# A fitted model's guesses for known or invented materials (not first-principles results)

compound & space group & system & method & remark & formation energy (E_F = E_g/2) [eV] \\
\hline
Na3BP2 & P21/c & S on P's site, in the growth that favours it most & ML-r²SCAN with HSE06 band edges & further charges may be stable & 1.78 \\